Estimates from a network trained on simulations

formula	space group	method	imaginary part of the dielectric constant due to interband transitions at 1 eV
Zn<sub>2</sub>La<sub>3</sub>Ni	P4/mmm	ML-r2SCAN	32.9
Ta<sub>3</sub>Bi<sub>4</sub>Te<sub>24</sub>Pd<sub>6</sub>Pt<sub>6</sub>	P-3m1	ML-r2SCAN	26.6
Ga<sub>7</sub>PtBa<sub>2</sub>	P-4m2	ML-r2SCAN	27.1
Al<sub>2</sub>Ag<sub>3</sub>Sr	Cmcm	ML-r2SCAN	32.2
Rh<sub>2</sub>SnGa<sub>15</sub>TiY<sub>9</sub>	Pmmm	ML-r2SCAN	32.4
Sr8Sn2Al	Immm	ML-r2SCAN	16.7
Zn<sub>4</sub>MoNi<sub>3</sub>	Pmm2	ML-r2SCAN	40.7
Ir<sub>3</sub>Sr<sub>2</sub>Ge<sub>5</sub>	Ibam	ML-r2SCAN	30.3
AlInPd<sub>14</sub>	P4/mmm	ML-r2SCAN	42.3
Nb<sub>4</sub>TiCa	P2/m	ML-r2SCAN	47.5
In<sub>2</sub>Pd	P-3m1	ML-r2SCAN	22.8
IrSrY<sub>4</sub>	C2/c	ML-r2SCAN	29.7
SnAuTi<sub>4</sub>C<sub>2</sub>	P-6m2	ML-r2SCAN	40.1
MoVTi	Imma	ML-r2SCAN	44.1
Pb<sub>2</sub>PdCa<sub>5</sub>	Pbam	ML-r2SCAN	23.7
Al<sub>2</sub>Ru<sub>2</sub>La<sub>2</sub>C	C2/m	ML-r2SCAN	25.4
Rh<sub>4</sub>NiTi<sub>5</sub>	P4/mmm	ML-r2SCAN	29.0
Ir<sub>3</sub>La<sub>2</sub>Ge<sub>5</sub>	Ibam	ML-r2SCAN	25.9
CaPt<sub>5</sub>Zn<sub>4</sub>	P4/mmm	ML-r2SCAN	24.1
In<sub>3</sub>PdNi<sub>2</sub>Sc<sub>3</sub>	P-62m	ML-r2SCAN	20.2
Zn<sub>4</sub>AuSr<sub>5</sub>	P4/mmm	ML-r2SCAN	17.2
Bi2 Pd1 Pr8	C2/m, monoclinic	ML-r2SCAN	36.6
Zn<sub>2</sub>Mo<sub>2</sub>Ba	Fddd	ML-r2SCAN	29.4
PdLaSrGe<sub>2</sub>	C2/m	ML-r2SCAN	20.0